Machine-learning estimates, not calculations

Compound & Symmetry & Case & Theory & Remark & Result \\
\hline
2H-aluminum nitride & - & silicon-arsenic pair (Si$_{\mathrm{N}}$–As$_{\mathrm{N}}$) & ML-estimated HSE06 & shallow levels aren't counted & E(1+/0) - E$_{VBM}$ 2.71 eV \\
zincblende zinc sulfide & - & beryllium-arsenic pair (Be$_{\mathrm{Zn}}$–As$_{\mathrm{S}}$) & ML-predicted HSE06 & shallow levels aren't counted & E(1+/0) - E$_{VBM}$ 0.57 eV \\
α-Al2O3 & R-3c & B on Al's site next to Cl on O's site & ML-HSE06 & - & E$_{bind}$ (isolated defects minus complex) for B$_{\mathrm{Al}}^{2-}$ + Cl$_{\mathrm{O}}^{1+}$ → (B$_{\mathrm{Al}}$–Cl$_{\mathrm{O}}$)$^{1-}$ 2.62 eV \\
germanium & Fd$\bar{3}$m, No. 227 & C$_{\mathrm{i}}$ diffusion, diamond-cubic, 2+ charge state & ML-HSE06 & - & migration barrier 0.74 eV \\
alpha-gallium nitride & - & fluorine-sulfur pair (F$_{\mathrm{i}}$–S$_{\mathrm{N}}$) & ML-HSE06 & - & E$_{bind}$ (isolated defects minus complex) for S$_{\mathrm{N}}^{1+}$ + F$_{\mathrm{i}}^{1+}$ → (S$_{\mathrm{N}}$–F$_{\mathrm{i}}$)$^{2+}$ -0.28 eV \\
diamond cubic Si & Fd-3m & Pd on Si's site next to interstitial Li & surrogate HSE06 & - & E$_{bind}$ (isolated defects minus complex) for Pd$_{\mathrm{Si}}^{0}$ + Li$_{\mathrm{i}}^{1+}$ → (Pd$_{\mathrm{Si}}$–Li$_{\mathrm{i}}$)$^{1+}$ 0.32 eV \\
lithium tantalate & R3c, No. 161 & Mn$_{\mathrm{i}}$ diffusion, rhombohedral, neutral charge state & surrogate r2SCAN & - & migration barrier 0.88 eV \\
bixbyite indium oxide & Ia$\bar{3}$, No. 206 & calcium-barium pair (Ca$_{\mathrm{In}}$–Ba$_{\mathrm{In}}$) & ML-predicted HSE06 & - & E$_{bind}$ (isolated defects minus complex) for E$_{F}$ = E$_{v}$ + E$_{g}$/2 -0.16 eV \\
4H-silicon carbide & P6$_{3}$mc, No. 186 & tin-gold pair (Sn$_{\mathrm{C}}$–Au$_{\mathrm{Si}}$) & ML-estimated HSE06 & - & E$_{bind}$ (isolated defects minus complex) for neutral defects 1.87 eV \\
rutile titanium dioxide & P4$_{2}$/mnm, No. 136 & lithium-boron pair (Li$_{\mathrm{Ti}}$–B$_{\mathrm{Ti}}$) & estimated HSE06 & - & E$_{bind}$ (isolated defects minus complex) for B$_{\mathrm{Ti}}^{0}$ + Li$_{\mathrm{Ti}}^{1-}$ → (B$_{\mathrm{Ti}}$–Li$_{\mathrm{Ti}}$)$^{1-}$ 0.8 eV \\
cubic gallium phosphide & - & rhenium-aluminum pair (Re$_{\mathrm{Ga}}$–Al$_{\mathrm{Ga}}$) & surrogate HSE06 & shallow levels aren't counted & E(2+/1+) - E$_{VBM}$ 0.38 eV \\
gallium arsenide & F$\bar{4}$3m, No. 216 & vacancy-assisted diffusion of substitutional lithium on gallium sites, zinc-blende, 5- charge state & surrogate r2SCAN & - & migration barrier 1.83 eV \\
C & Fd-3m & S on C's site next to interstitial K & ML-estimated HSE06 & - & E$_{bind}$ (isolated defects minus complex) for neutral defects 2.55 eV \\
zirconium silicate & I4$_{1}$/amd, No. 141 & beryllium-selenium pair (Be$_{\mathrm{i}}$–Se$_{\mathrm{O}}$) & ML-HSE06 & - & E$_{bind}$ (isolated defects minus complex) for Se$_{\mathrm{O}}^{0}$ + Be$_{\mathrm{i}}^{0}$ → (Se$_{\mathrm{O}}$–Be$_{\mathrm{i}}$)$^{0}$ 0.41 eV \\
HfZrO4 & Pc & Li on Hf's site next to Ta on Hf's site, an ordered alloy & ML-HSE06 & - & E$_{bind}$ (isolated defects minus complex) for Li$_{\mathrm{Hf}}^{1+}$ + Ta$_{\mathrm{Hf}}^{1+}$ → (Li$_{\mathrm{Hf}}$–Ta$_{\mathrm{Hf}}$)$^{2+}$ 0.15 eV \\
zincite (zinc oxide) & - & complex formed by a vanadium interstitial defect and substitutional tin on the zinc site & ML-estimated HSE06 & - & E$_{bind}$ (isolated defects minus complex) for Sn$_{\mathrm{Zn}}^{2+}$ + vanadium$_{\mathrm{i}}^{1+}$ → (Sn$_{\mathrm{Zn}}$–vanadium$_{\mathrm{i}}$)$^{3+}$ -0.9 eV \\
baddeleyite (zirconia) & - & tellurium-lithium pair (Te$_{\mathrm{O}}$–Li$_{\mathrm{Zr}}$) & ML-HSE06 & shallow levels aren't counted & E(3+/1+) - E$_{VBM}$ 1.62 eV \\
c-boron nitride & - & silver-silver pair (Ag$_{\mathrm{B}}$–Ag$_{\mathrm{B}}$) & estimated HSE06 & - & E$_{bind}$ (isolated defects minus complex) for Ag$_{\mathrm{B}}^{2-}$ + Ag$_{\mathrm{B}}^{1-}$ → (Ag$_{\mathrm{B}}$–Ag$_{\mathrm{B}}$)$^{3-}$ -0.44 eV \\
germanium dioxide & P4$_{2}$/mnm, No. 136 & vacancy-assisted diffusion of substitutional selenium on oxygen sites, rutile, 2+ charge state & ML-HSE06 & - & migration barrier 2.84 eV \\
alpha-tin monoxide & - & titanium-scandium pair (Ti$_{\mathrm{Sn}}$–Sc$_{\mathrm{Sn}}$) & surrogate HSE06 & shallow levels aren't counted & E(1+/1−) - E$_{VBM}$ 0.28 eV \\
m-hafnium oxide & - & tungsten-boron pair (W$_{\mathrm{Hf}}$–B$_{\mathrm{Hf}}$) & surrogate HSE06 & shallow levels aren't counted & E(1+/0) - E$_{VBM}$ 3.23 eV \\
CuAu-I ordered InGaAs$_{2}$ & P$\bar{4}$m2, No. 115 & sodium-carbon pair (Na$_{\mathrm{In}}$–C$_{\mathrm{As}}$), an ordered alloy & ML-HSE06 & shallow levels aren't counted & E(1−/2−) - E$_{VBM}$ 0.34 eV \\
zincblende zinc selenide & - & oxygen-fluorine pair (O$_{\mathrm{i}}$–F$_{\mathrm{i}}$) & estimated HSE06 & - & E$_{bind}$ (isolated defects minus complex) for F$_{\mathrm{i}}^{1+}$ + O$_{\mathrm{i}}^{0}$ → (F$_{\mathrm{i}}$–O$_{\mathrm{i}}$)$^{1+}$ 0.55 eV \\
rutile tin dioxide & - & zirconium-aluminum pair (Zr$_{\mathrm{Sn}}$–Al$_{\mathrm{Sn}}$) & ML-predicted HSE06 & - & E$_{bind}$ (isolated defects minus complex) for p-type limit, E$_{F}$ = E$_{v}$ 0.15 eV \\